Estimates for ideal, clean interfaces

formula	method	remark	result
R-3m PtCoO2(0001) on I4/mcm W5Si3(101)	ML-estimated r²SCAN+rVV10	-	interface separation energy 6.04 J/m^2
V(110)–MoO₂(100) interface	ML-estimated r²SCAN+rVV10	this method has passed no lab check, and failed one on pairs that react	work of interfacial separation per unit area 3.95 J/m^2
rhombohedral Ni₃C(01-12) grown on cubic MgAu(110)	ML-estimated r²SCAN+rVV10	-	interface separation energy 3.07 J/m^2
Fm-3m Ir(111) on Fm-3m Au(111)	ML-estimated r²SCAN+rVV10	-	interface separation energy 3.26 J/m^2
I4/mcm Ta2Si(112) on P3112 V6C5(0001)	ML-estimated r²SCAN+rVV10	-	interface separation energy 5.35 J/m^2
orthorhombic MoP₂(010) grown on orthorhombic Nb₃B₄(001)	ML-estimated r²SCAN+rVV10	-	interface separation energy 3.39 J/m^2
fcc Al(110) grown on orthorhombic HfSi₂(021)	ML-estimated r²SCAN+rVV10	-	interface separation energy 2.04 J/m^2
rhombohedral LiPb(10-11) grown on skutterudite CoSb₃(110)	ML-estimated r²SCAN+rVV10	this method failed a lab check: work of separation	interface separation energy 1.41 J/m^2
trirutile ZnSb₂O₆(100) grown on β-TeO₃(10-11)	ML-estimated r²SCAN+rVV10	-	interface separation energy 1.55 J/m^2
P4132 Ta3Al2C(100) on Pnna GeAsSe(001)	ML-estimated r²SCAN+rVV10	this method failed a lab check: work of separation	interface separation energy 1.77 J/m^2
V(110)–ε-TaN-structured TaN(10−11) interface	ML-estimated r²SCAN+rVV10	this method has passed no lab check, and failed one on pairs that react	work of interfacial separation per unit area 4.63 J/m^2
rhombohedral AlF₃(11-20) grown on rock-salt LiF(100)	ML-estimated r²SCAN+rVV10	-	interface separation energy 0.63 J/m^2
hexagonal Pt₂Si₃(0001) grown on orthorhombic Ag₂BaSnS₄(010)	ML-estimated r²SCAN+rVV10	this method failed a lab check: work of separation	interface separation energy 0.93 J/m^2
Sc(0001)–Pt-terminated PtCoO₂(0001) interface	ML-estimated r²SCAN+rVV10	this method has passed no lab check, and failed one on pairs that react	work of interfacial separation per unit area 7.01 J/m^2
cubic AlP(110) grown on perovskite CaSnO₃(001)	ML-estimated r²SCAN+rVV10	-	interface separation energy 2.18 J/m^2
Pm-3n V3Sb(100) on Fm-3m Rb2TeCl6(110)	ML-estimated r²SCAN+rVV10	this method failed a lab check: work of separation	interface separation energy 1.3 J/m^2
P42/mnm IrO2(110) on P213 CoSi(100)	ML-estimated r²SCAN+rVV10	-	interface separation energy 2.85 J/m^2
I4/mmm NbGa3(001) on Pnma NiGe(001)	ML-estimated r²SCAN+rVV10	-	interface separation energy 2.49 J/m^2
tetragonal CdSnP₂(110) grown on monoclinic As₂Se₃(010)	ML-estimated r²SCAN+rVV10	-	interface separation energy 0.38 J/m^2
bcc W(110) grown on monoclinic Ba₂Bi₂O₅(100)	ML-estimated r²SCAN+rVV10	this method failed a lab check: work of separation	interface separation energy 1.78 J/m^2
trigonal ZrSe₂(0001) grown on hexagonal WSe₂(0001)	ML-estimated r²SCAN+rVV10	-	interface separation energy 0.3 J/m^2
D022 NbGa₃(101) grown on rhombohedral Ge₄As₂Te₇(0001)	ML-estimated r²SCAN+rVV10	this method failed a lab check: work of separation	interface separation energy 1.18 J/m^2
Fm-3m LaP(100) on I-4 ZnAl2Te4(100)	ML-estimated r²SCAN+rVV10	-	interface separation energy 0.43 J/m^2
trigonal Sc₂C(0001) grown on rock-salt InTe(110)	ML-estimated r²SCAN+rVV10	-	interface separation energy 2.32 J/m^2
hexagonal InGaO₃(0001) grown on cubic BP(111)B	ML-estimated r²SCAN+rVV10	-	interface separation energy 1.84 J/m^2
cubic ErSb(100) grown on tetragonal CuAl₂(110)	ML-estimated r²SCAN+rVV10	-	interface separation energy 1.37 J/m^2
Fm-3m Pd(100) on Im-3m Na(110)	ML-estimated r²SCAN+rVV10	-	interface separation energy 1.89 J/m^2
hexagonal PdTe(10-10) grown on orthorhombic Sr₃GeO(100)	ML-estimated r²SCAN+rVV10	this method failed a lab check: work of separation	interface separation energy 1.52 J/m^2
Fm-3m Cu(100) on Cmcm ScGe2(021)	ML-estimated r²SCAN+rVV10	-	interface separation energy 2.83 J/m^2
tetragonal NbAs(001) grown on hexagonal Co(10-11)	ML-estimated r²SCAN+rVV10	-	interface separation energy 4.66 J/m^2
trigonal SiO₂(01-11) grown on tetragonal Li₂CN₂(101)	ML-estimated r²SCAN+rVV10	-	interface separation energy 1.42 J/m^2
trigonal Ag₂F(10-10) grown on orthorhombic AuSn₄(010)	ML-estimated r²SCAN+rVV10	-	interface separation energy 1.09 J/m^2